Machine-learning estimates, not calculations

With ML-estimated HSE06, we obtain for Ag on Hf's site next to Na on Hf's site in HfO2 (Pca21) (remark: shallow levels aren't counted) a charge-state transition level (6-/5-) referenced to the VBM of 2.57 eV.
With ML-estimated HSE06, we obtain for Se on O's site next to Te on O's site in monoclinic ZrO2 (P21/c) (remark: shallow levels aren't counted) a charge-state transition level (0/2+) referenced to the VBM of 2.18 eV.